Estimates for ideal, clean interfaces

* SrO2(001) [I4/mmm]/ScNbO4(110) [P2/c] interface: ML-estimated r²SCAN+rVV10 work of interfacial separation 0.5 J/m²
* Fm-3m Cu(111) on Pnma BaCl2(001): ML-estimated r²SCAN+rVV10 (remark: this method failed a lab check: work of separation) work of interfacial separation 0.54 J/m²